Estimates, from a fitted model

# ML-estimated fundamental band gap [eV]; ML-estimated enthalpy of formation [eV/atom]; ML-estimated thermal conductivity [W/m·K]; ML-estimated Debye characteristic temperature [K]
CsK2Br3 | 6.93, -2.1, 1.49, 146
AlKS2 [C2/c, no. 15] | 4.45, -1.6, 2.36, 260
Sr2PrNbO6 | 3.81, -3.3, 1.71, 413
Y(NaS)3 | 3.41, -1.7, 2.79, 333
Li2.99Tl0.01CoN6O12 | 2.71, -0.75, 1.89, 329
K2MgSnTe4 [I-42m] | 1.47, -0.9, 0.72, 153
Cu3.9Ag0.1O3 | 1.46, -0.69, 3.21, 281
AsHg3Se4Te [P6_3mc, no. 186] | 1.40, -0.20, 0.375, 141